| Compound | Space group | Case | Method | Remark | Result |
|---|---|---|---|---|---|
| beryllium cadmium mercury selenide (Be₄CdHgSe₆) | No. 9 | point defect Se(Hg) | ML-DD-RSH-CAM | further charges may be stable | (+/0) charge transition level above the VBM 0.72 eV |
| CaMg₂In₄ intermetallic | No. 139 | - | ML-r2SCAN | - | E_f -0.26 eV atom⁻¹ |